Estimated by a model fitted to DFT

Formula & Space group & Case & Method & Remark & (-3/-4) CTL above the VBM [eV] \\
\hline
monoclinic HfO2 & P21/c & S on O's site next to interstitial C & ML-estimated HSE06 & shallow levels aren't counted & 5.65 \\